ML estimates (not calculations)

La2S [R-3m] was studied in ML-DFT (r2SCAN), where its bulk modulus B0 equals 43.1 GPa.

Within ML-r²SCAN+U, Co4Y5V3O16 [P21/m] is found to have a bulk modulus B0 of 174 GPa.

Within ML-DFT (r2SCAN), Co5Cu3Si8 [Cmmm] is found to have a bulk modulus B0 of 192 GPa.

Li4CrW2SbO12 [P1] was studied in ML-r²SCAN+U, where its bulk modulus B0 equals 146 GPa.